Values estimated by a neural network for real and hypothetical materials

When Li/ZnO(0001) is calculated with ML-r2SCAN with HSE06 band edges (remark: this method failed a lab check), the n-type Schottky barrier is -0.42 eV.

When Nb2Se/InAlAs2(110) is calculated with ML-r2SCAN with HSE06 band edges (remark: this method failed a lab check), the n-type Schottky barrier is 0.59 eV.

When Ni3Sn4/ZnO(000-1) is calculated with ML-r2SCAN with HSE06 band edges (remark: this method failed a lab check), the n-type Schottky barrier is 0.20 eV.

When AuZn on c-BN(001) is calculated with ML-r2SCAN with HSE06 band edges (remark: this method failed a lab check), the n-type Schottky barrier is 3.18 eV.